Estimates, from a fitted model

For each compound: ML-estimated dielectric constant; ML-estimated compression modulus [gigapascals]
Cs6B4O9 | 7.0 30.6
CaGa<sub>2</sub>O<sub>8</sub>Si<sub>2</sub> | 8.0 86
Ti<sub>0.25</sub>Zr<sub>0.23</sub>V<sub>0.02</sub>Hf<sub>0.25</sub>Sn<sub>0.25</sub>O<sub>2</sub> | 29 182
NiTi2S5 | 29 63
Y<sub>4</sub>Ge<sub>3</sub>O<sub>12</sub> | 10 125
PbZr<sub>0.39</sub>Ti<sub>0.61</sub>O<sub>3</sub> | 310 87
ZnSeO<sub>2</sub> | 9 47.6
Ba<sub>4.64</sub>Sr<sub>0.36</sub>Nb<sub>2</sub>Ta<sub>2</sub>O<sub>15</sub> | 34 119
Gd<sub>2</sub>MgIrO<sub>6</sub> | 16 168
SrLiF<sub>3</sub> | 12 79
CuH<sub>5</sub>C<sub>2</sub>O<sub>4</sub>Br | 4.4 17.9
K<sub>0.75</sub>Na<sub>0.25</sub>CoF<sub>3</sub> | 7.0 71
Na<sub>2</sub>TiH<sub>6</sub>O<sub>6</sub> | 9 37.3
Ba<sub>3</sub>Cd<sub>2</sub>Si<sub>8</sub>AsN<sub>13</sub> | 13 142
Ga<sub>2</sub>B<sub>3</sub>HO<sub>8</sub> (#62) | 8 127
CuHo₂O₄ | 17 149
PbIr(GeO<sub>3</sub>)<sub>3</sub> | 15 103
ErTiNbO6 | 26 160
Rb<sub>3</sub>GdP<sub>2</sub>O<sub>8</sub> (#4) | 9 51
NdPdTaSe<sub>6</sub> | 20 49.2
Zn<sub>2</sub>TeWO<sub>7</sub> | 11 53
Sr<sub>3</sub>MgTa<sub>2</sub>Mn<sub>3</sub>O<sub>15</sub> | 27 152
K<sub>2</sub>CdF<sub>4</sub> | 7.7 40.2
ClF | 3.7 7.7
SmYbO3 | 22 153